Rough figures, taken from calculations and perturbed at random

According to approximate HSE06, Mg on Ga's site next to a vacancy of Ga in beta-Ga2O3 (remark: Mg_Ga–v_Ga(+1) can rearrange into a lower defect; the host may rearrange around Mg_Ga–v_Ga(+1); Mg_Ga–v_Ga(-1) has rearranged away from the named sites; Mg_Ga–v_Ga can rearrange into a lower defect) has an energy of the +1/-1 transition below the conduction band bottom of 3.08 eV.
According to approximate HSE06, Be_i carrying total charge +2 in AlAs (zinc-blende) has an activation energy for migration (in all three dimensions) of 0.68 eV.
At the approximate r2SCAN level, vacancy-mediated Cl diffusion in La2O3 (P-3m1) (hexagonal, on O's site, paired with a vacancy of O, charge +1) (remark: If the spin changes on the way, to 2 unpaired electrons, the barrier in r2SCAN could be as low as 2.40 eV; If the spin changes on the way, to 2 unpaired electrons, the barrier in HSE06 could be as low as 2.57 eV) shows an activation energy for migration (within the (0 0 1) plane) of 2.59 eV.
At the approximate r2SCAN level, Cu(i)^+1 in ZrO2 (P42/nmc) (tetragonal) (remark: r2SCAN's barrier changed by -1.79 eV from the smaller supercell to the larger, so it may not be converged in the cell's size; With this defect the whole of the smaller supercell can distort from the tetragonal structure, and fall in r2SCAN by 0.7 eV; The lowest form's or the saddle's largest moves, in the smaller cell and then in HSE06, add up to over 0.8 Å, so HSE06's value is less sure) shows a migration barrier (in all three dimensions) of 1.73 eV.
According to approximate HSE06, the first-neighbour pair formed by interstitial H and the H_i defect in cubic BN has a pair binding energy at total charge +2 of -0.53 eV.
According to approximate r2SCAN, the interstitial Br atom in charge state -1 in In2O3 (bixbyite) (remark: In r2SCAN a form with the displaced host atom further from the guest, or the host further rearranged, lies up to 0.3 eV below the lowest compact form) has a migration energy (in all three dimensions) of 1.28 eV.
According to approximate r2SCAN, interstitial Ti atoms in the +2 charge state in GeO2 (P3121) (α-quartz) (remark: At the highest saddle the closed shell isn't the lowest electronic state) has a migration energy (in all three dimensions) of 1.93 eV.
According to approximate HSE06, C on the Al sublattice and a vacancy left by a missing O atom on neighbouring sites in alpha-Al2O3 (R-3c) (remark: C_Al–v_O can rearrange into a lower defect) has a binding energy of the neutral pair of 2.29 eV.